Estimated by a model fitted to DFT

compound  space group  system  theory  remark  E_CBM - E(−/2−) [eV]
monoclinic HfO2  P21/c  Be on Hf's site next to Re on Hf's site  ML-estimated HSE06  shallow levels aren't counted  1.46